It is well established that the ML-estimated formation enthalpy of GaI$_{2.94}$Br$_{0.06}$ is -0.61 eV/atom.
As for samarium disulfide (SmS$_2$), its ML-estimated Debye temperature is 310 K.
fwiw the ML-estimated average atomic volume of C$_8$H$_7$ClF$_{0.96}$I$_{0.04}$NO [Cc] is 11.0 Å³
In addition, the ML-estimated band gap of CsCoCl2.61Br0.39 is 3.15 electronvolts.
pretty sure the ML-estimated Debye temperature θ_D of Sc$_6$S$_4$Ge is 480 kelvin
One useful number: Yb$_2$SrGe$_3$O$_{10}$ has an ML-estimated static dielectric constant of 9.8.
Typical ML-estimated longitudinal sound velocity of Si$_{0.06}$Ga$_{0.94}$: 3889 m/s
Input parameters for R-3m LuCaCoO4: ML-estimated a-axis lattice constant = 5.46 Å
We study Cs$_3$Ga$_2$Te$_3$Au$_3$Se$_6$, whose ML-estimated direct bandgap is 2.09 electron volts.
The reference value for the ML-estimated band gap of Tb0.73Ta0.27Se2 is 0.11 eV.
TiC$_{0.245}$Si$_{0.735}$ (room temperature) — ML-estimated shear modulus: 114 GPa
Cu0.97Zn0.03H2Pb2I3O2 / ML-estimated band gap / 2.62 eV
Importantly, the ML-estimated bulk modulus K of Zn$_{2.19}$Fe$_{0.81}$O$_4$ is 140 GPa.
Using Fe$_2$Te? Its ML-estimated volume modulus is 74 gigapascals.
Keep in mind that the ML-estimated high-frequency dielectric constant of Mg$_2$Si$_3$O$_8$ is 3.10.
Among its properties, GdBO$_{2.94}$S$_{0.06}$ has an ML-estimated band gap of 5.92 electron-volts.